# Properties predicted by machine learning for possibly hypothetical materials (not first-principles results)

We ran ML-DFT (r2SCAN) on orthorhombic Sm3Zn8 (space group Immm, #71) and found that its imaginary part of the dielectric constant due to interband transitions at 0.5 eV is 84. We ran ML-r2SCAN+U on Cu8Mn7BaS16 (space group P-1) and found that its maximum atomic magnetic moment μ_max is 4.2 μ_B. When cubic barium yttrium tantalate (space group Fm-3m, #225) is calculated with ML-DFT (r2SCAN), the r2SCAN E_g w/o SOC is 3.99 eV. When tetragonal Hf2TaGa2 (space group P4/mbm, #127) is calculated with ML-DFT (r2SCAN), the density of states at the Fermi energy including spin-orbit interaction is 0.65 per eV per atom. When monoclinic Na2Sr3SiNiPt6 (space group C2, #5) is calculated with ML-r2SCAN+rVV10, the magnetic moment per atom is 0.001 μ_B/atom. When cubic La4NiIn12 (space group Im-3m, #229) is calculated with ML-DFT (r2SCAN) (remark: probably metallic, and in good metals electrons carry most of the heat), the minimum lattice thermal conductivity κ_min is 0.542 W/mK. We ran ML-r2SCAN+rVV10 on face-centered cubic Pt (111) deposited on cubic HfN (100) and found that its shortest nearest-neighbor distance across the interface is 2.50 angstrom. We ran ML-DFT (r2SCAN) on monoclinic Ta10W (space group C2/m, #12) and found that its best-axis ρλ is 5.36 ×10⁻¹⁶ Ω m². We ran ML-DFT (r2SCAN) on rhombohedral MgY12O19 (space group R-3c, #167) (at a temperature of 300 K) and found that its heat-capacity-weighted anharmonic linewidth-to-frequency ratio in percent is 1.61. When tetragonal Ba2SeSO4 (space group P-421m, #113) is calculated with ML-r2SCAN+rVV10, the vibrational Helmholtz energy A_vib at 1000 K is -302 meV per atom. When hexagonal CaIr6Si4 (space group P-6m2, #187) is calculated with ML-DFT (r2SCAN), the atomization energy per atom is 6.60 eV atom⁻¹. When orthorhombic Mg5Te (space group Cmmm, #65) is calculated with ML-DFT (r2SCAN), the N(E_F) is 0.377 per eV per atom. We ran ML-r2SCAN+rVV10 on monoclinic CuS2O5 (space group C2/c, #15) (at a temperature of 300 K) and found that its thermal-conductivity-weighted median phonon lifetime is 3.21 ps. We ran ML-r2SCAN+rVV10 on orthorhombic CuAgSe3 (space group Cmc21, #36) and found that its plasma frequency along the direction where it is lowest is 1.81 eV. When tetragonal Ga14AlHf (space group P4/mmm, #123) is calculated with ML-DFT (r2SCAN), the Fermi velocity v_F (rms) is 9.5 ×10⁵ m/s. We ran ML-DFT (r2SCAN) on tetragonal SrAu2Zn2 (space group I4/mmm, #139) (remark: probably metallic, and in good metals electrons carry most of the heat) and found that its minimum lattice thermal conductivity κ_min is 0.423 W/mK. We ran ML-DFT (r2SCAN) on SrTiNd2Co4 (space group P4/nmm) (remark: 4f moments left out) and found that its unsigned degree of spin polarisation at E_F is 0.5 %. When orthorhombic KLa(CrO4)Cl2 (space group P212121, #19) is calculated with ML-DFT (r2SCAN), the electron polaron coupling constant α is 15.6. When tetragonal Rb2ZnSiO4 (space group I-4, #82) is calculated with ML-DFT (r2SCAN), the stabilisation energy of the hole polaron is 334 meV. When a Nb (110) coating on orthorhombic perovskite-structured YAlO3 (010) is calculated with ML-r2SCAN+rVV10 (remark: this method failed a lab check), the work of adhesion (capped at twice the metal surface energy) is 2.72 J m⁻². When MgSc2O4 (space group Imma) is calculated with ML-HSEsol, the cell volume per atom is 11.4 Å^3/atom. When tetragonal BaCuAl (space group P4/nmm, #129) is calculated with ML-r2SCAN+rVV10, the best-axis ρλ is 13.3 ×10⁻¹⁶ Ω m². We ran ML-DFT (r2SCAN) on monoclinic KIO2 (space group C2, #5) and found that its linear pressure coefficient of E_g is -69 meV/GPa. When trigonal SrWTeO6 (space group P312, #149) is calculated with ML-r2SCAN+SOC, the SOC-induced conduction-band spin splitting is 42.7 meV.